Estimates for ideal, clean interfaces

surrogate r2SCAN+rVV10 gives P-6m2 ZrTe(10-11) on I4/mcm Ta5Si3(101) an interfacial work of separation of 3.4 J/m².
surrogate r2SCAN+rVV10 predicts that cubic MgAl₂O₄ (100) grown on cubic KMgF₃ (100) has an interfacial work of separation of 1.3 J/m².